Surrogate-model predictions for real and hypothetical materials (not simulated directly)

Compound	Functional	Remark	Valence band lineup (first layer measured from the second layer) [eV]
In0.25Al0.125Ga0.625N/In0.25Al0.3125Ga0.4375N heterostructure grown on GaN(0001)	ML-HSE06 + SOC	this method failed a lab check	0.1
AlP0.8125As0.1875/AlP heterostructure grown on GaAs(110)	ML-HSE06 + SOC	this method failed a lab check	0.1
In0.9375Ga0.0625As0.9375Sb0.0625/GaP0.375Sb0.625 heterostructure grown on InP(001)	ML-HSE06 + SOC	this method failed a lab check	-0.2
In0.1875Al0.8125As/In0.0625Ga0.9375As0.5625Sb0.4375 heterostructure grown on InP(001)	ML-HSE06 + SOC	this method failed a lab check	-0.7